Estimated by a model fitted to DFT

LaBi(100)/Cu(111) by ML-r2SCAN+rVV10 → ideal work of separation 1.68 J/m²
Fe(111)/Ag2BaSnS4(010) by ML-r2SCAN+rVV10 (remark: this method failed a lab check: work of separation) → ideal work of separation 1.99 J/m²
Ta(110) on B-ended W2B(001) (CuAl2 structure) by ML-r2SCAN+rVV10 (remark: this method has passed no lab check, and failed one on pairs that react) → ideal work of separation 5.5 J/m²
Sr3GeO(100)/Cs2PbCl6(110) by ML-r2SCAN+rVV10 → ideal work of separation 1.78 J/m²
Ti6O(0001)/PdAs2(100) by ML-r2SCAN+rVV10 → ideal work of separation 3.69 J/m²
Ta2Te3(20-1)/W2C(010) by ML-r2SCAN+rVV10 → ideal work of separation 1.76 J/m²
Ru5Si3(100)/Ge(100) by ML-r2SCAN+rVV10 (remark: this method failed a lab check: work of separation) → ideal work of separation 3.7 J/m²
Y4C5(110)/HfSi(001) by ML-r2SCAN+rVV10 → ideal work of separation 2.64 J/m²
Cu3Ge(100)/Ir(111) by ML-r2SCAN+rVV10 → ideal work of separation 4.5 J/m²
AlB2-type YSi2(11-20)/PaAs2(001) by ML-r2SCAN+rVV10 → ideal work of separation 1.03 J/m²
YB6(111)–CuPd(110) interface by ML-r2SCAN+rVV10 (remark: this method has passed no lab check, and failed one on pairs that react) → ideal work of separation 2.63 J/m²
P-3m1 ThCu2P2(0001) on Ibam SiS2(100) by ML-r2SCAN+rVV10 → ideal work of separation 0.27 J/m²
Si-terminated Mo3Si(110)–Cu(111) interface by ML-r2SCAN+rVV10 (remark: this method has passed no lab check, and failed one on pairs that react) → ideal work of separation 3.13 J/m²
SrO(110)–Rh(001) interface by ML-r2SCAN+rVV10 (remark: this method failed a lab check: a work of adhesion's change between two substrates) → ideal work of separation 1.72 J/m²
CeO2(111)–Al(111) interface by ML-r2SCAN+rVV10 (remark: this method failed a lab check: a work of adhesion's change between two substrates) → ideal work of separation 1.8 J/m²
Ta2Ni(211)/Ba2MgWO6(111) by ML-r2SCAN+rVV10 (remark: this method failed a lab check: work of separation) → ideal work of separation 1.99 J/m²
P6/mmm HfB2(0001) on R-3c Cr2O3(0001) by ML-r2SCAN+rVV10 (remark: this method failed a lab check: work of separation) → ideal work of separation 2.93 J/m²
LaOCl(001)/KMgF3(100) by ML-r2SCAN+rVV10 → ideal work of separation 0.42 J/m²
V3Sb(111)/RbDyS2(0001) by ML-r2SCAN+rVV10 (remark: this method failed a lab check: work of separation) → ideal work of separation 0.37 J/m²
Ba2Nb5O9(001)/IrP3(100) by ML-r2SCAN+rVV10 (remark: this method failed a lab check: work of separation) → ideal work of separation 1.81 J/m²
R-3m PtCoO2(0001) on P3121 GaPO4(10-12) by ML-r2SCAN+rVV10 (remark: this method failed a lab check: work of separation) → ideal work of separation 2.93 J/m²
Pm-3m SrHg(100) on F-43m CdS(110) by ML-r2SCAN+rVV10 (remark: this method failed a lab check: work of separation) → ideal work of separation 1.91 J/m²
Pt(111)/MgCu2(110) by ML-r2SCAN+rVV10 → ideal work of separation 3.88 J/m²
Nb4O5(100)/Ru7B3(11-20) by ML-r2SCAN+rVV10 → ideal work of separation 4.79 J/m²
Mo5Si3(101)/SrO(100) by ML-r2SCAN+rVV10 (remark: this method failed a lab check: work of separation) → ideal work of separation 1.31 J/m²
TaRu(110)/tetragonal GeO2(100) by ML-r2SCAN+rVV10 (remark: this method failed a lab check: work of separation) → ideal work of separation 3.36 J/m²
Ag2BaGeS4(100)/GeS2(001) by ML-r2SCAN+rVV10 → ideal work of separation 0.24 J/m²
Pm-3m LuPd(100) on P6/mmm LaGa2(10-12) by ML-r2SCAN+rVV10 → ideal work of separation 2.25 J/m²
Ir(110)/Ir2P(111) by ML-r2SCAN+rVV10 → ideal work of separation 4.41 J/m²
Ti6Ge5(010)/LuS(100) by ML-r2SCAN+rVV10 → ideal work of separation 1.87 J/m²
P-3m1 Ta2C(10-10) on Pmn21 Cu2MgSiS4(110) by ML-r2SCAN+rVV10 (remark: this method failed a lab check: work of separation) → ideal work of separation 2.44 J/m²
B2O3(01−11)–Pd(111) interface by ML-r2SCAN+rVV10 (remark: this method failed a lab check: a work of adhesion's change between two substrates) → ideal work of separation 0.48 J/m²